| Formula | Symmetry | Functional | Modulus of rigidity (G) [GPa] |
|---|---|---|---|
| Na2SrP2 | I4/mmm, no. 139 | ML-r2SCAN+rVV10 | 25.2 |
| ScGa3O6 | Cm, no. 8 | ML-r²SCAN | 65 |